Task: estimate the ML-DFT (r2SCAN) result for the a-HfO₂–Ti₃Mo interface (remark: a learned potential made the glass).
Answer: work of adhesion Wad for rigid separation 3.81 J m-2